These calculated values have been blurred a little, so none is exact

Carbon on the oxygen site next to a zinc atom occupying an aluminum site in α-Al2O3 was studied in approximate HSE06 (remark: C_O–Zn_Al(-3) has rearranged away from the named sites), where its binding energy (positive if they attract) (C_O(-2) + Zn_Al(-1) → C_O–Zn_Al(-3)) equals -0.38 eV.
Si on Hf's site next to Ti on Hf's site in HfO2 [Pca21] was studied in approximate HSE06, where its neutral-state association energy equals 0.6 eV.
Interstitial O in monoclinic ZrO2 was studied in approximate HSE06, where its transition level above valence band (0/-2) equals 3.03 eV.
F on O's site next to interstitial H in β-Ga2O3 was studied in approximate HSE06, where its stabilization energy of the pair in F_O(+1) + H_i(+1) + 2 e⁻ → F_O–H_i(0) equals 0.43 eV.
Mg at a site normally held by B directly beside the V_B defect in h-BN [P63/mmc] was studied in approximate HSE06 (remark: Mg_B–v_B(-3) may not be converged; Mg_B–v_B(-4) may not be converged; Mg_B–v_B can rearrange into a lower defect), where its -3/-4 level, VBM-referenced equals 5.54 eV.
Within approximate HSE06, a vacancy on the C site beside substitutional Al on the C sublattice in cubic diamond (C) is found to have a fixed-charge binding energy (q = -1) of 7.15 eV.
Al on Sc's site in cubic Sc2O3 was studied in approximate HSE06, where its location of ε(+1/0) above the valence band edge equals 0 eV.